largely disordered CaMo/HfO2 was studied in ML-r2SCAN (remark: a learned potential made the glass), where its unrelaxed W_ad equals 3.4 J/m^2.
Sr3Ca/HfSiO4 was studied in ML-r2SCAN (remark: a learned potential made the glass), where its unrelaxed W_ad equals 2.7 J/m^2.
Within ML-r2SCAN, crystalline WZrN2/Al2O3, with 4.5 interfacial O atoms per nm² (remark: a learned potential made the glass) is found to have an unrelaxed W_ad of 4.1 J/m^2.
Pt3Rh on amorphous Al2O3 was studied in ML-r2SCAN (remark: a learned potential made the glass), where its unrelaxed W_ad equals 1.2 J/m^2.
AuY/Al2O3 was studied in ML-r2SCAN (remark: a learned potential made the glass), where its unrelaxed W_ad equals 2.6 J/m^2.
Within ML-r2SCAN, La3Ti/SiO2 (remark: a learned potential made the glass) is found to have an unrelaxed W_ad of 2.9 J/m^2.
IrPd/HfO2 was studied in ML-r2SCAN (remark: a learned potential made the glass), where its unrelaxed W_ad equals 1.3 J/m^2.
crystalline Zn3W/ZrO2 was studied in ML-r2SCAN (remark: a learned potential made the glass), where its unrelaxed W_ad equals 1.7 J/m^2.